Machine-learning estimates, not calculations

MgO, germanium atom occupying a magnesium lattice site adjacent to a sodium atom occupying a magnesium lattice site by surrogate HSE06 hybrid DFT (remark: shallow levels aren't counted) -> transition level above valence band (-2/-3) 6.54 eV